Values estimated by a neural network for real and hypothetical materials (not first-principles results).

amorphous Ta0.9Al0.1O2.4 on Ge by ML-r2SCAN with hybrid band edges (remark: a learned potential made the glass; this method failed a lab check) → conduction band step from Ge to Ta₀.₉Al₀.₁O₂.₄ 1.65 eV
TlFeS2 (R-3m), (10-11) surface by ML-PBEsol → ionization potential (IP) 4.91 eV
monoclinic Mg₇Al₂Ga₂ (#12) by ML-r2SCAN → Drude plasma energy ħΩ_p 5.93 eV
tetragonal MgAl₂SnSb₄ (#82), temperature: 300 by ML-r2SCAN+rVV10 → r2SCAN-BTE orientationally averaged lattice thermal conductivity at 300 K in the isotopically pure limit 14.8 W m-1 K-1
cubic Al(100) deposited on hexagonal WC(10-10), fit 2 by ML-r2SCAN+rVV10 (remark: this method failed a lab check) → interface separation energy 3.79 J/m^2
orthorhombic Zn₈SiNiP₇Pd₇ (#38) by ML-r2SCAN → Drude plasma energy ħΩ_p 3.30 eV
rhombohedral Ti₈C₅(01-12) deposited on cubic GaAs(110) by ML-r2SCAN+rVV10 (remark: this method failed a lab check) → interface separation energy 1.84 J/m^2
R-3m MgB9N(0001) on P-3m1 ZrSe2(0001) by ML-r2SCAN+rVV10 (remark: this method failed a lab check) → interface separation energy 0.65 J/m^2
amorphous Ge-Te-Sb (35 at.% Te and 21 at.% Sb, balance Ge) by ML-r2SCAN+D3 (remark: a learned potential made the glass) → formation energy per atom (ΔE_f) 0.06 eV atom⁻¹
crystalline Zr₃WN₄/a-Al₂O₃ by ML-r2SCAN (remark: a learned potential made the glass; this method failed a lab check) → effective work function (EWF) 4.51 eV
tetragonal IrO₂(100)/cubic Li₂O(111) Schottky contact by ML-r2SCAN+rVV10 with HSE06 band edges (remark: this method failed a lab check) → n-type Schottky barrier 4.97 eV
amorphous Ta-Zr-Ga-O (cation ratio Ta:Zr:Ga = 84:9:7) by ML-r2SCAN+rVV10 (remark: a learned potential made the glass) → Young modulus 93 GPa
ZrPdZn2 (Cmcm), (112) surface by ML-r2SCAN → work function φ 4.22 eV
rhombohedral HgAlPSe(11-20) surface (#160), from the bulk band edges by ML-r2SCAN → ionization potential (IP) 5.61 eV
amorphous indium magnesium tin gallium oxide (In₀.₅₉Mg₀.₁₇Sn₀.₁₃Ga₀.₁₁O₁.₄₈) by ML-r2SCAN+rVV10 (remark: a learned potential made the glass) → formation energy per atom (E_form) -1.95 eV atom⁻¹
Au2Pt3O8 (C2/m) by ML-r2SCAN → predicted band-gap energy 0.00 eV